Task: estimate the ML-r2SCAN meta-GGA result for O6 Tl1 W1 Y1 (No. 14).
Answer: cohesive energy (E_coh) 5.86 eV per atom

Q: What does ML-r2SCAN meta-GGA give for Ge1 Mg1 Pt2 Sr1 (No. 129)?
A: The cohesive energy (E_coh) is 4.61 eV per atom.

Q: What does ML-r²SCAN+rVV10 give for Sc3GeB5 (P-3m1)?
A: The cohesive energy (E_coh) is 6.16 eV per atom.

Q: What does ML-r2SCAN meta-GGA give for Hf1 Mg3 O21 Ta4 Zr3 (No. 99)?
A: The cohesive energy (E_coh) is 7.06 eV per atom.

Q: What does ML-r²SCAN+rVV10 give for B32 In15 Rh1 Sn16 (No. 5)?
A: The cohesive energy (E_coh) is 4.73 eV per atom.

Task: estimate the ML-r2SCAN meta-GGA result for Li6 O6 U1 (No. 166).
Answer: cohesive energy (E_coh) 5.02 eV per atom

Task: estimate the ML-r²SCAN+rVV10 result for Ag2 Mg1 S4 Sn1 (No. 82).
Answer: cohesive energy (E_coh) 3.64 eV per atom

Task: estimate the ML-r2SCAN meta-GGA result for Ag1 Mg6 Pt2 (No. 164).
Answer: cohesive energy (E_coh) 3.22 eV per atom